# ML estimates (not simulated directly)

In21Tb4Zn10 in C2/m
functional: ML-r²SCAN
√⟨v_F²⟩: 6.48 ×10⁵ m/s

Cu4PdY5 in P4/mmm
functional: ML-r²SCAN
√⟨v_F²⟩: 5.64 ×10⁵ m/s